Estimates for ideal, clean interfaces

compound  functional  remark  work of interfacial separation [J/m^2]
IrO2(100) (P42/mnm)/Zr3GeO8(101) (I-42m) junction  surrogate r2SCAN+rVV10  this method failed a lab check: work of separation  2.66
Ni3S2(10-11) (R32)/YSF(10-10) (P63/mmc) junction  surrogate r2SCAN+rVV10  this method failed a lab check: work of separation  0.55
LaInO3(110) (Pnma)/SnNb2O6(100) (C2/c) junction  surrogate r2SCAN+rVV10  -  1.09
ZrGe(010) (Pnma)/Ta3Al2C(100) (P4132) junction  surrogate r2SCAN+rVV10  -  3.18